{"formula": "(107) CeCu2Ge2 surface", "sg": "I4/mmm, tetragonal", "xc": "ML-r²SCAN", "surface energy [J/m²]": 1.22}
{"formula": "(01-11) Hf3Pd2CuZnSn2 surface", "sg": "P3m1, trigonal", "xc": "ML-r²SCAN", "surface energy [J/m²]": 1.73}
{"formula": "Gd6WO12", "sg": "R-3", "case": "(0001) surface", "xc": "ML-r²SCAN", "surface energy [J/m²]": 0.82}
{"formula": "(011) K3BaCaTa2InO12 surface", "sg": "Pna2_1, orthorhombic", "xc": "ML-GGA-PBEsol", "surface energy [J/m²]": 0.74}